Within ML-r²SCAN, amorphous Si53C21N26 (density 2.666 g/cm³) (remark: a learned potential made the glass) is found to have a static relative permittivity of 11.9.

Within ML-r²SCAN, amorphous Ti58Al42 oxide (remark: a learned potential made the glass) is found to have a static relative permittivity of 19.4.

Within ML-r²SCAN, amorphous 27.4Al2O3-42HfO2-30.6SiO2 (mol%) (remark: a learned potential made the glass) is found to have a static relative permittivity of 10.1.

amorphous 57.6SiO2-29.4CaO-13Al2O3 (mol%) was studied in ML-r²SCAN (remark: a learned potential made the glass), where its static relative permittivity equals 7.03.

amorphous Ti48Si39N13 oxynitride with 47% N was studied in ML-r²SCAN (remark: a learned potential made the glass), where its static relative permittivity equals 17.9.

amorphous 36.4Al2O3-35.7ZnO-21.4SiO2-6.4P2O5 (mol%) was studied in ML-r²SCAN (remark: a learned potential made the glass), where its static relative permittivity equals 7.9.

Within ML-r²SCAN, amorphous 79.8SiO2-13.8CaO-6.4Al2O3 (mol%) (remark: a learned potential made the glass) is found to have a static relative permittivity of 5.28.

Within ML-r²SCAN, Y0.84Hf0.13Mg0.03OxNy glass (N/(N+O) = 0.28) (remark: a learned potential made the glass) is found to have a static relative permittivity of 20.4.

Within ML-r²SCAN, amorphous Si60C14H26 (density 2.200 g/cm³) (remark: a learned potential made the glass) is found to have a static relative permittivity of 13.9.

amorphous Ag16Te84 was studied in ML-r²SCAN (remark: a learned potential made the glass), where its static relative permittivity equals 41.7.

Within ML-r²SCAN, amorphous 58ZnO-24WO3-18SnO2 (mol%) (remark: a learned potential made the glass) is found to have a static relative permittivity of 13.9.

amorphous Ga44Ag33Hf17Zn6 oxide was studied in ML-r²SCAN (remark: a learned potential made the glass), where its static relative permittivity equals 14.9.